C15H12Br2N2(001) surface [P-1, triclinic], from the bulk band edges
functional: ML-HSE06 hybrid DFT
ionization energy: 5.87 eV

TeS2 [C2/m], (31-2) surface, from the bulk band edges
functional: ML-r2SCAN+rVV10
ionization energy: 5.40 eV

CaPrAl3O7 [P21], (001) surface, from the bulk band edges
functional: ML-HSE06 hybrid DFT
remark: 4f levels left out
ionization energy: 7.94 eV

Ba2 Cl1 S3(100) surface [C2/c, monoclinic], from the bulk band edges
functional: ML-HSE06 hybrid DFT
ionization energy: 5.35 eV